A machine-learned model estimated all of the following values to approximate the stated functional; they are not calculations or measurements. Some random noise has been added.

Going by surrogate DFT-HSE06, the incremental binding energy (separate cluster and interstitial minus the combined complex, all neutral) for Si containing an interstitial Mo atom attached to a complex of one vacancy and four Zn on adjoining lattice sites should be about 2.53 eV.
Method: surrogate DFT-HSE06; property: pairing energy (positive means attraction) for neutral defects; structure: Au on Ge's site next to Se on Si's site in zinc-blende SiGe (F-43m, an ordered alloy); value: 1.2 eV.
Estimated binding energy (positive if they attract) (between neutral defects) for the (Se$_{Ge}$–Au$_{i}$) defect complex in diamond-cubic germanium (Fd-3m) (surrogate DFT-HSE06): 1.3 eV.
Surrogate DFT-HSE06 incremental binding energy (separate cluster and interstitial minus the combined complex, all neutral) for the B interstitial held at a vacancy with two Al on neighbouring lattice sites in germanium (Ge): about 5.1 eV.
For Si-I containing an interstitial Co atom attached to a vacancy whose nearest neighbours include three B, surrogate DFT-HSE06 gives the incremental binding energy (separate cluster and interstitial minus the combined complex, all neutral) as 2.80 eV.
The binding energy (positive if they attract) (between neutral defects) for the Li$_{i}$-Li$_{i}$ complex in Ge, according to surrogate DFT-HSE06, is about 0.8 eV.
